Estimated by a model fitted to DFT

When diffusing Ge interstitials with charge +4 in CdTe (zinc-blende) is calculated with ML-predicted HSE06, the migration barrier is 1.33 eV.